Calculated results with some random noise added

sinoite (disilicon dinitride oxide), missing nitrogen atom | approximate DFT-HSE06 (remark: v_N(+3) can rearrange into a lower defect; v_N can rearrange into a lower defect) | transition level above valence band (+3/+1): 0.4 eV
hafnia (HfO₂) (P2₁/c, #14), indium diffusing interstitially, monoclinic, q = +3 | approximate DFT-r2SCAN | migration barrier (within the (-1 0 2) plane): 2.69 eV
beta-silicon nitride (P6₃/m, #176), silicon-on-nitrogen antisite defect next to a silicon-on-nitrogen antisite defect | approximate DFT-HSE06 | binding energy (positive if they attract) (Si_N(-1) + Si_N(+1) → Si_N–Si_N(0)): 4.08 eV
BN (F-43m), C on B's site next to Si on B's site | approximate DFT-HSE06 | binding energy (positive if they attract) (C_B(-1) + Si_B(+1) → C_B–Si_B(0)): 2.06 eV
molybdenum disulphide (MoS₂) (P6₃/mmc, #194), silver diffusing interstitially, bulk 2H, q = +1 | approximate DFT-HSE06 | migration barrier (within the (0 0 1) plane): 0.25 eV
alpha-quartz SiO2 (P3221), F on O's site next to N on O's site | approximate DFT-HSE06 | binding energy (positive if they attract) (F_O(-1) + N_O(-1) → F_O–N_O(-2)): -0.57 eV
SiC (P63mc), Te migration by the vacancy mechanism, 4H, on Si's site, paired with a vacancy of Si, charge -2 | approximate DFT-r2SCAN | migration barrier (within the (0 0 1) plane): 4.82 eV
ruthenium metal (Ru) (P6₃/mmc, #194), migration of the Cu_Ru–v_Ru pair, hcp | approximate DFT-r2SCAN | migration barrier (in all three dimensions): 2.35 eV
CuAu-type In₀.₅Ga₀.₅As, sulfur at the arsenic position next to sulfur at the arsenic position, an ordered alloy | approximate DFT-HSE06 | binding energy (positive if they attract) (between neutral defects): 0.12 eV
bixbyite indium(III) oxide, tungsten at the indium position next to an oxygen self-interstitial | approximate DFT-HSE06 | transition level above valence band (+3/+1): 1.2 eV
GeO2 (P42/mnm), F migration by the interstitial mechanism, rutile, charge -1 | approximate DFT-HSE06 | migration barrier (along [0 0 1]): 0.26 eV
monoclinic gallium(III) oxide, carbon at the oxygen position next to silicon at the gallium position | approximate DFT-HSE06 | binding energy (positive if they attract) (C_O(-1) + Si_Ga(+1) → C_O–Si_Ga(0)): 0.74 eV